# ML estimates for known or invented materials

Task: estimate the ML-r2SCAN+rVV10 result for Sb3O4Cl [P2/c].
Answer: bulk modulus K 34.2 GPa

Q: What does ML-r²SCAN give for Mg8Si7GeN8 [C222]?
A: The bulk modulus K is 119 GPa.